* CsZnInP2 [Pnma], (011) surface: ML-r2SCAN+rVV10 E_surf 0.54 J/m²
* Ba2O6PrSb [R-3], (10-14) facet: ML-DFT (r2SCAN) E_surf 1.12 J/m²
* a-B0.57Al0.43O1.5: ML-r2SCAN with HSE06's shift (remark: a learned potential made the glass; this method failed a lab check) predicted Tauc gap 6.90 eV
* a-Al0.49Zr0.2Ta0.18Si0.13O1.845: ML-r2SCAN+rVV10 (remark: a learned potential made the glass) mass density 4.68 g/cm^3
* film of YbPd(110) on CsBr(110): ML-r2SCAN+rVV10 with HSE06 band edges (remark: this method failed a lab check) electron Schottky barrier 1.15 eV
* BaCd7Te8 [F-43m], Te migration by the interstitial mechanism, path: the easiest: ML-HSE06 on a learned potential's paths migration energy 0.32 eV
* GaAs1−xPx (x = 0.0625)/In0.0625Al0.8125Ga0.125P heterojunction grown on GaAs0.875P0.125(001): ML-HSE06 with spin–orbit coupling (remark: this method failed a lab check) conduction-band edge of the second layer above that of the first layer -0.27 eV
* bilayer Re3Se4Cl: ML-r2SCAN+rVV10 (remark: this method failed a lab check) ideal work of separation 0.339 J/m²
* ordered MgHf0.5Ti0.5 [R3m]: ML-r2SCAN, from the Fermi surface mean plasma frequency 3.19 eV
* Ga8Ni7Rh8TaZn8 [I4/mmm]: ML-DFT (r2SCAN) shear modulus μ 68 GPa
* BiSe2(10-1) covered by PtP2(110): ML-r2SCAN+rVV10 (remark: this method failed a lab check) work of separation W_sep 1.36 J/m²
* AsBMg6O7Zn [P21/c]: ML-DFT (r2SCAN) (remark: without LO-TO splitting) highest Γ-point phonon frequency 1057 cm-1
* La4PdPt [P4/mbm]: ML-DFT (r2SCAN) predicted E_gap 0.00 eV
* MgPd3 [Cmcm], migration of the palladium interstitial, path: the easiest: ML-r2SCAN on a learned potential's paths migration energy 0.30 eV
* calcium-ferrite-type CaCo2O4, chromium replacing calcium (Cr(Ca)): ML-hybrid DFT (HSE06) (remark: further charges may be stable) (+/0) thermodynamic transition level above the valence band edge 1.50 eV
* Hf3NiS6 [P31m]: ML-r2SCAN and r2SCAN+rVV10 ε∞ 11.0
* Na(110) coating on MgF2(100): ML-r2SCAN+rVV10 with HSE06 band edges electron Schottky barrier 1.20 eV
* LiN4Si2V [P63/mmc], (10-12) facet: ML-DFT-PBEsol E_surf 2.08 J/m²
* a-YOxNy (N/(N+O) = 0.43): ML-r2SCAN+rVV10 (remark: a learned potential made the glass) mass density 4.99 g/cm^3
* AuPd4Ti4 [I4/mmm]: ML-r2SCAN, quasi-harmonic to first order r²SCAN orientation-averaged coefficient of linear thermal expansion at 300 K 10.9 ppm/°C
* ordered Mg0.25Zn0.75Se [P-43m]: ML-DFT (r2SCAN) αV/3 at 300 K 7.5 ppm/°C
* B2K2O6Th [C2/c]: ML-DFT (r2SCAN) me* 0.82 m₀
* ordered Hg0.5Cd0.5P2 [P-31m]: ML-DFT (r2SCAN) average lattice thermal conductivity κL at 300 K without isotope scattering (Boltzmann transport equation, r2SCAN) 1.87 W/m·K
* N2NbV [Pnma]: ML-DFT (r2SCAN) αV/3 at 300 K 5.9 ppm/°C
* TaV2 on InAlAs2(001): ML-DFT (r2SCAN) interfacial energy γ 0.27 J/m²
* Ge4Te5 [Pnma], (201) facet: ML-DFT (r2SCAN) vacuum work function 4.85 eV
* LiMnS3Sr [P21/m]: ML-DFT (r2SCAN) hole effective mass 1.92 m₀
* SrO (strontium monoxide) [Fm-3m], gadolinium replacing strontium (Gd(Sr)): ML-hybrid DFT (HSE06) (remark: further charges may be stable; 4f levels left out) (+/0) thermodynamic transition level above the valence band edge 4.85 eV
* Ba3TiS5(001) covered by CoGa3(001): ML-r2SCAN+rVV10 (remark: this method failed a lab check) work of separation W_sep 1.11 J/m²
* ZrSiO4(100) on rhombohedral Al2O3(0001): ML-r2SCAN+rVV10 with HSE06 band edges valence-band edge of the film above that of the substrate -0.97 eV
* single-layer PbI2 on a RhTe2 electrode: ML-r2SCAN+rVV10 with HSE06 band edges (remark: this method failed a lab check) electron Schottky barrier 0.78 eV
* amorphous Ta85Si15 oxide: ML-DFT (r2SCAN) (remark: a learned potential made the glass) predicted electronic band gap taking tail states into account 3.68 eV